{"compound": "In12Ag4SnAu3", "space_group": "Fmmm", "method": "ML-DFT-r2SCAN", "estimated band-gap energy [eV]": 0.00}
{"compound": "Er1 Fe1 O2", "space_group": "Pnma", "method": "ML-DFT-r2SCAN", "free-carrier plasma frequency [eV]": 1.44}
{"compound": "C5H6N4O3", "space_group": "P-421m", "method": "ML-r²SCAN+rVV10", "CBM effective mass [m_0]": 5.8}
{"compound": "PtAl(100) deposited on Sn(100)", "method": "ML-r²SCAN+rVV10", "remark": "this method failed a lab check", "work of separation per unit area [J m-2]": 1.72}
{"compound": "H18C27N6Cl2O12", "space_group": "I-42m", "method": "ML-DFT-HSE06", "estimated band-gap energy [eV]": 2.93}
{"compound": "amorphous Te50Ga14S36", "method": "ML-r²SCAN+D3", "remark": "a learned potential made the glass", "energy of formation per atom [eV/atom]": -0.18}
{"compound": "2L-SnTeS", "method": "ML-r²SCAN+rVV10", "remark": "this method failed a lab check", "separation energy per unit area [J m-2]": 0.267}
{"compound": "K2BeSiS4", "space_group": "P2/c", "system": "at 300 K", "method": "ML-DFT-r2SCAN", "isotope-pure lattice thermal conductivity (LTC) [W/(m K)]": 1.03}
{"compound": "In1 Zn1 Zr1(10-10) slab", "space_group": "P63/mmc", "method": "ML-DFT-r2SCAN", "surface energy [J m-2]": 1.51}
{"compound": "B2 Ba3 C4 Si3", "space_group": "Cmcm", "system": "Ba–B exchange defect, charge: 0", "method": "ML-DFT-r2SCAN", "ΔE for site exchange of a nearby atom pair [eV]": 5.96}
{"compound": "La0.5Y0.5Al0.25Sc0.75O3/Ag0.5K0.5NbO3 interface, (001) orientation, at the in-plane lattice constant of SrTiO3", "method": "an ML model of a dielectric-dependent hybrid+SOC", "remark": "this method failed a lab check", "valence band offset (La0.5Y0.5Al0.25Sc0.75O3 relative to K0.5Ag0.5NbO3) [eV]": -0.53}
{"compound": "Li8 O9 Pa2", "space_group": "P-1", "system": "Dy substitutional on Li, at the defect's most favorable μ limit", "method": "ML-r²SCAN with HSE06 band edges", "remark": "further charges may be stable", "E_form (EF at midgap) [eV]": -0.51}
{"compound": "alpha-bismuth orthoarsenate(100) slab", "system": "from the bulk band edges", "method": "ML-DFT-HSE06", "ionization energy [eV]": 8.26}
{"compound": "Bi4 O12 Zr3", "space_group": "R-3", "method": "ML-DFT-r2SCAN", "isotopically pure average lattice thermal conductivity at 300 K (r2SCAN, BTE) [W/(m K)]": 1.47}
{"compound": "F-43m NiMnSb(111) on R-3m SnSb2Te4(0001)", "method": "ML-r²SCAN+rVV10", "remark": "this method failed a lab check", "work of separation per unit area [J m-2]": 1.43}
{"compound": "largely disordered RuY electrode on HfO2", "method": "ML-DFT-r2SCAN", "remark": "a learned potential made the glass", "work of separation W_sep without relaxation [J m-2]": 4.09}
{"compound": "As2 Si2 Ta5", "space_group": "Cmce", "method": "ML-DFT-r2SCAN", "free-carrier plasma frequency [eV]": 2.73}
{"compound": "Ge1 Li1 O3 Sc1", "space_group": "P21/m", "method": "ML-r²SCAN+rVV10", "hole effective mass [m_0]": 1.59}
{"compound": "TiSb2 on 3C-SiC(110)", "method": "ML-r²SCAN with HSE06 band edges", "remark": "this method failed a lab check", "barrier height ΦBn [eV]": 0.38}
{"compound": "CaPb3 on top of AlP(001)", "method": "ML-DFT-r2SCAN", "interface energy [J m-2]": 0.33}
{"compound": "LaNiPb3", "space_group": "Cmmm", "system": "(010) surface", "method": "ML-RPBE", "RPBE ΔE_ads(*H) [eV]": -0.06}
{"compound": "B4Sb3As", "space_group": "P-43m", "method": "ML-r²SCAN+rVV10", "mean linear CTE at 300 K [ppm/°C]": 4.5}
{"compound": "Hg1 Se3 Zn2", "space_group": "Fdd2", "method": "ML-r²SCANh", "static dielectric constant": 12.3}
{"compound": "BaLaNbO5", "space_group": "P-1", "method": "ML-DFT-r2SCAN", "hole effective mass [m_0]": 4.5}